These calculated values have been blurred a little, so none is exact.

The approximate HSE06 + spin-orbit coupling value of the band offset VBM(In0.4375Ga0.5625As0.3125Sb0.6875) − VBM(In0.5625Al0.4375Sb) for the interface of In0.4375Ga0.5625As0.3125Sb0.6875 with In0.5625Al0.4375Sb (substrate: InAs0.5625Sb0.4375(001)) (remark: a layer has next to no gap) is 0.1 eV.
As for Al0.5625Ga0.4375As/In0.5625Al0.4375P on GaAs(001), the band offset VBM(Al0.5625Ga0.4375As) − VBM(In0.5625Al0.4375P) with approximate HSE06 + spin-orbit coupling comes out at 0.53 eV.
If approximate HSE06 + spin-orbit coupling is used for the interface of Ge with Si0.34375Ge0.65625 (substrate: Si(001)), the resulting band offset VBM(Ge) − VBM(Si0.34375Ge0.65625) is about 0.3 eV.
In approximate HSE06 + spin-orbit coupling, the band offset VBM(AlAs0.0625Sb0.9375) − VBM(In0.6875Ga0.3125As0.5Sb0.5) associated with the interface of AlAs0.0625Sb0.9375 with In0.6875Ga0.3125As0.5Sb0.5 (substrate: GaSb(001)) is about -0.2 eV.
